Surrogate-model predictions

When P at a C site next to Se in place of one C atom in 4H-SiC is calculated with ML-HSE06, the neutral complex dissociation energy is -0.07 eV. We ran ML-estimated HSE06 on the Li_Ga-Lu_Ga pair in wurtzite GaN and found that its binding energy (positive if they attract) (Li_Ga(+1) + Lu_Ga(0) → Li_Ga–Lu_Ga(+1)) is 0.35 eV. When P on the As sublattice directly beside C substituting for Ga in cubic GaAs is calculated with ML-predicted HSE06, the defect-pair binding energy for C_Ga(0) + P_As(0) → C_Ga–P_As(0) is 0.28 eV. We ran ML-estimated HSE06 on one C atom in place of a host O atom paired with the Be-on-Al substitution at nearest-neighbour distance in theta-Al2O3 and found that its energy released by the reaction Be_Al(-1) + C_O(-1) → Be_Al–C_O(-2) is -0.89 eV. When Te on O's site next to interstitial F in bixbyite In2O3 is calculated with ML-predicted HSE06, the stabilization energy of the pair in Te_O(0) + F_i(-1) → Te_O–F_i(-1) is 0.42 eV. We ran ML-HSE06 on the As_Si-Pd_Si pair in diamond cubic Si and found that its binding energy of the pair in charge state +1 is 0.46 eV. We ran ML-estimated HSE06 on As on N's site next to Si on Al's site in 2H-AlN and found that its complex binding energy, As_N(0) + Si_Al(+1) → As_N–Si_Al(+1) is 0.35 eV. When a complex of Re occupying one Hf site and one Mg atom in place of a host Hf atom at nearest-neighbour separation in zircon-type HfSiO4 is calculated with ML-estimated HSE06, the binding energy at E_F = the valence band's top is -0.46 eV. When Sn replacing a Si atom paired with Sn replacing a Si atom in beta-Si3N4 is calculated with ML-estimated HSE06, the complex binding energy with E_F at the conduction band's bottom is -1.24 eV. We ran ML-predicted HSE06 on Ca on the Ga sublattice immediately neighbouring Ga substituting for Zn in crystalline InGaZnO4, with Ga and Zn ordered in rows and found that its binding energy (attraction positive) for Ca_Ga(0) + Ga_Zn(+1) → Ca_Ga–Ga_Zn(+1) is 0.11 eV. When the As_Ga-Na_i pair in cubic GaP is calculated with ML-HSE06, the binding energy (positive if they attract) (As_Ga(+1) + Na_i(+1) → As_Ga–Na_i(+2)) is -0.29 eV. We ran ML-HSE06 on Cu on Ga's site next to Si on Ga's site in beta-Ga2O3 in C2/m and found that its binding energy (positive if they attract) (Cu_Ga(0) + Si_Ga(+1) → Cu_Ga–Si_Ga(+1)) is 0.26 eV. We ran ML-predicted HSE06 on a complex of Si substituting for Zr and Te replacing an O atom in monoclinic ZrO2 in P21/c and found that its energy released by the reaction Si_Zr(0) + Te_O(+4) → Si_Zr–Te_O(+4) is 2.64 eV. We ran ML-HSE06 on nitrogen substituting for oxygen paired with scandium on the hafnium site in monoclinic HfO2 and found that its energy released by the reaction N_O(+3) + Sc_Hf(-1) → N_O–Sc_Hf(+2) is 1.29 eV. When one Hf atom in place of a host La atom and a single Ca atom replacing La on neighbouring sites in hexagonal La2O3 is calculated with ML-estimated HSE06, the pair binding energy at total charge 0 is 0.31 eV. When Mg on Hf's site next to a vacancy of Hf in HfZrO4 in Pc (an ordered alloy) is calculated with ML-HSE06, the charge-conserving binding energy for Mg_Hf(-2) + v_Hf(-2) → Mg_Hf–v_Hf(-4) is 0.07 eV.